Estimates from a network trained on simulations

an ML model of a dielectric-dependent hybrid + SOC run on interface of β-Al0.75In0.5Ga0.75O3 with β-Al0.25In0.5Ga1.25O3 grown on β-Ga2O3(010) (remark: this method failed a lab check) finished: valence band step from β-Al0.25In0.5Ga1.25O3 to β-Al0.75In0.5Ga0.75O3 = -0.09 eV
an ML model of a dielectric-dependent hybrid + SOC run on interface of silver antimonate with Ba0.5Ca0.5Sn0.25Ge0.75O3 grown on Ba0.5Pb0.5Sn0.5Ti0.5O3(001) (remark: this method failed a lab check) finished: valence band step from Ba0.5Ca0.5Sn0.25Ge0.75O3 to AgSbO3 = 0.68 eV
an ML model of a dielectric-dependent hybrid + SOC run on β-Al0.75In0.5Ga0.75O3/β-Al1.5In0.5O3 on β-Ga2O3(−201) (remark: this method failed a lab check) finished: valence band step from β-Al1.5In0.5O3 to β-Al0.75In0.5Ga0.75O3 = 0.36 eV
an ML model of a dielectric-dependent hybrid + SOC run on interface of β-Al0.5Ga1.5O3 with β-Al0.25In0.25Ga1.5O3 grown on β-Al0.75Ga1.25O3(−201) (remark: this method failed a lab check) finished: valence band step from β-Al0.25In0.25Ga1.5O3 to β-Al0.5Ga1.5O3 = -0.20 eV
an ML model of a dielectric-dependent hybrid + SOC run on interface of LaAl0.75Sc0.25O3 with PbZr0.75Sn0.25O3 grown on KTa0.5Sb0.5O3(001) (remark: this method failed a lab check) finished: valence band step from PbZr0.75Sn0.25O3 to LaAl0.75Sc0.25O3 = -0.70 eV
an ML model of a dielectric-dependent hybrid + SOC run on BiAl0.25Sc0.75O3/CaSnO3 on Ba0.5Pb0.5SnO3(001) (remark: this method failed a lab check) finished: valence band step from CaSnO3 to BiAl0.25Sc0.75O3 = 1.34 eV
an ML model of a dielectric-dependent hybrid + SOC run on interface of SrSn0.25Ti0.75O3 with CaHf0.5Ti0.5O3 grown on BaTiO3(001) (remark: this method failed a lab check) finished: valence band step from CaHf0.5Ti0.5O3 to SrSn0.25Ti0.75O3 = 0.25 eV
an ML model of a dielectric-dependent hybrid + SOC run on SrGeO3/Ba0.5Sr0.5TiO3 on LaInO3(001) (remark: this method failed a lab check) finished: valence band step from Ba0.5Sr0.5TiO3 to SrGeO3 = -0.02 eV
an ML model of a dielectric-dependent hybrid + SOC run on PbZrO3/Sr0.5Ca0.5SnO3 on Ba0.5Ca0.5Zr0.25Hf0.75O3(001) (remark: this method failed a lab check) finished: valence band step from Sr0.5Ca0.5SnO3 to PbZrO3 = 1.42 eV
an ML model of a dielectric-dependent hybrid + SOC run on interface of calcium hafnate with lead hafnate grown on PbSnO3(001) (remark: this method failed a lab check) finished: valence band step from PbHfO3 to CaHfO3 = -1.19 eV
an ML model of a dielectric-dependent hybrid + SOC run on interface of β-Al0.75Ga1.25O3 with β-Al0.75In0.25GaO3 grown on β-Al0.75In0.5Ga0.75O3(010) (remark: this method failed a lab check) finished: valence band step from β-Al0.75In0.25GaO3 to β-Al0.75Ga1.25O3 = 0.03 eV
an ML model of a dielectric-dependent hybrid + SOC run on interface of β-Al0.75Ga1.25O3 with β-Al0.75In0.5Ga0.75O3 grown on β-Ga2O3(001) (remark: this method failed a lab check) finished: valence band step from β-Al0.75In0.5Ga0.75O3 to β-Al0.75Ga1.25O3 = -0.18 eV